- LiCl(100)/CaWO4(101) heterojunction: ML-r2SCAN+rVV10 with HSE06 band edges valence band offset ΔE_v (positive if lower in CaWO4) 0.12 eV
- CuAlSe2(110)/CuInS2(110) heterojunction: ML-r2SCAN+rVV10 with HSE06 band edges valence band offset ΔE_v (positive if lower in CuInS2) -0.01 eV
- K2O(110)/GeSe(100) heterojunction: ML-r2SCAN+rVV10 with HSE06 band edges valence band offset ΔE_v (positive if lower in GeSe) -0.87 eV
- I4/mmm PbF4(001) on Pnnm InS(101): ML-r2SCAN+rVV10 with HSE06 band edges valence band offset ΔE_v (positive if lower in InS) -3.43 eV
- I41/amd CaCrO4(100) on Pm-3m SrTiO3(110): ML-r2SCAN+rVV10 with HSE06 band edges valence band offset ΔE_v (positive if lower in SrTiO3) -1.45 eV
- MgO2H2(0001)/SrV2O6(100) heterojunction: ML-r2SCAN+rVV10 with HSE06 band edges valence band offset ΔE_v (positive if lower in SrV2O6) 2.92 eV
- cubic CdSe(110)/RbHoSe2(10-14) heterojunction: ML-r2SCAN+rVV10 with HSE06 band edges (remark: 4f levels left out) valence band offset ΔE_v (positive if lower in RbHoSe2) -0.14 eV
- SrN6(011)/cubic SrSnO3(110) heterojunction: ML-r2SCAN+rVV10 with HSE06 band edges valence band offset ΔE_v (positive if lower in SrSnO3) 0.67 eV
- SrN6(001)/ZnGa2O4(100) heterojunction: ML-r2SCAN+rVV10 with HSE06 band edges valence band offset ΔE_v (positive if lower in ZnGa2O4) 1.38 eV
- La2Si2O7(011)/SrWO4(001) heterojunction: ML-r2SCAN+rVV10 with HSE06 band edges valence band offset ΔE_v (positive if lower in SrWO4) 1.11 eV
- MgBr2(0001)/BaSiO3(001) heterojunction: ML-r2SCAN+rVV10 with HSE06 band edges valence band offset ΔE_v (positive if lower in BaSiO3) -1.42 eV
- CaF2(111)/KHoS2(0001) heterojunction: ML-r2SCAN+rVV10 with HSE06 band edges (remark: 4f levels left out) valence band offset ΔE_v (positive if lower in KHoS2) -6.81 eV
- PdS2(001)/InAs(110) heterojunction: ML-r2SCAN+rVV10 with HSE06 band edges valence band offset ΔE_v (positive if lower in InAs) -0.03 eV
- MgSc2S4(100)/O(110) [Fd-3m] heterojunction: ML-r2SCAN+rVV10 with HSE06 band edges valence band offset ΔE_v (positive if lower in O) 0.88 eV
- KHgF3(100)/NdRhSe3(011) [Pnma] heterojunction: ML-r2SCAN+rVV10 with HSE06 band edges (remark: 4f levels left out) valence band offset ΔE_v (positive if lower in NdRhSe3) -1.64 eV
- CaTe(100)/CuAlS2(103) heterojunction: ML-r2SCAN+rVV10 with HSE06 band edges valence band offset ΔE_v (positive if lower in CuAlS2) 0.51 eV
- Cs2P3(111)/Li2O(111) heterojunction: ML-r2SCAN+rVV10 with HSE06 band edges valence band offset ΔE_v (positive if lower in Li2O) 2.23 eV
- MgTe2(100)/Sb2Te3(0001) heterojunction, fit 2: ML-r2SCAN+rVV10 with HSE06 band edges valence band offset ΔE_v (positive if lower in Sb2Te3) -0.61 eV
- BP(111)B/hexagonal MoTe2(0001) heterojunction: ML-r2SCAN+rVV10 with HSE06 band edges valence band offset ΔE_v (positive if lower in MoTe2) -0.20 eV
- Cu2ZnSnSe4(100)/BaAgSb(0001) heterojunction: ML-r2SCAN+rVV10 with HSE06 band edges valence band offset ΔE_v (positive if lower in BaAgSb) -0.93 eV
- P212121 BaSiO3(001) on Fd-3m ZnGa2O4(100): ML-r2SCAN+rVV10 with HSE06 band edges valence band offset ΔE_v (positive if lower in ZnGa2O4) 0.54 eV
- SnO(001)/Si3Ge(110) [diamond structure (100)] heterojunction: ML-r2SCAN+rVV10 with HSE06 band edges valence band offset ΔE_v (positive if lower in Si3Ge) 0.11 eV
- Te2O5(100)/BaO(100) heterojunction: ML-r2SCAN+rVV10 with HSE06 band edges valence band offset ΔE_v (positive if lower in BaO) -1.88 eV
- Zn2SiO4(11-20)/Rb2Se(111) heterojunction: ML-r2SCAN+rVV10 with HSE06 band edges valence band offset ΔE_v (positive if lower in Rb2Se) -2.96 eV